Machine-learning estimates, not calculations

surrogate r²SCAN+rVV10 run on fcc Al(111)/CsCl-type NdHg(111) finished: W_sep = 1.99 J/m^2
surrogate r²SCAN+rVV10 run on K(110) bonded to Ti-terminated PbTiO3(100) (remark: this method failed a lab check: a work of adhesion's change between two substrates) finished: W_sep = 1.08 J/m^2
surrogate r²SCAN+rVV10 run on Fm-3m KCl(100) on Pnma CuSbS2(001) finished: W_sep = 0.24 J/m^2
surrogate r²SCAN+rVV10 run on Os(0001) bonded to Bi2O3(−101) (remark: this method failed a lab check: a work of adhesion's change between two substrates) finished: W_sep = 1.55 J/m^2
surrogate r²SCAN+rVV10 run on Ibam Ti6Ge5(011) on P63/mmc Nd(0001) finished: W_sep = 2.42 J/m^2
surrogate r²SCAN+rVV10 run on hexagonal Hf(0001)/L12 NbIr3(100) finished: W_sep = 6.5 J/m^2
surrogate r²SCAN+rVV10 run on tetragonal Ti5Si4(001)/monoclinic HgCdO2(100) (remark: this method failed a lab check: work of separation) finished: W_sep = 3.77 J/m^2
surrogate r²SCAN+rVV10 run on C15 ScNi2(111)/hexagonal La(0001) finished: W_sep = 3.07 J/m^2
surrogate r²SCAN+rVV10 run on Pm-3m CoGa(110) on P6/mmm TiB2(10-12) finished: W_sep = 3.43 J/m^2
surrogate r²SCAN+rVV10 run on fcc Ni(111)/zircon-type HfSiO4(101) (remark: this method failed a lab check: work of separation) finished: W_sep = 1.35 J/m^2
surrogate r²SCAN+rVV10 run on P41212 SiO2(001) on P-3m1 MgBe2N2(0001) finished: W_sep = 1.92 J/m^2
surrogate r²SCAN+rVV10 run on cubic ScPd3(110)/rhombohedral GaF3(10-14) (remark: this method failed a lab check: work of separation) finished: W_sep = 1.56 J/m^2